Q: What does ML-DD-r2SCANH with spin-orbit coupling give for ZnBeTe2 (I-42d)?
A: The offset of the lowest direct gap above the band gap computed with DD-r²SCANH is 0.038 eV.